Surrogate-model predictions

- WSi2 (001) (I4/mmm)/RbNdO2 (0001) (R-3m): ML-predicted r2SCAN+rVV10 (remark: this method failed a lab check: work of separation) ideal work of separation (W_sep) 0.42 J/m²
- FePt (001) (P4/mmm)/ScPt3 (110) (Pm-3m): ML-predicted r2SCAN+rVV10 ideal work of separation (W_sep) 4.6 J/m²
- Cu (111) (Fm-3m)/Ge (111) (Fd-3m): ML-predicted r2SCAN+rVV10 (remark: this method failed a lab check: work of separation) ideal work of separation (W_sep) 2.46 J/m²
- V3Sb (100) (Pm-3n)/Nb3Al2C (100) (P4132): ML-predicted r2SCAN+rVV10 ideal work of separation (W_sep) 4.47 J/m²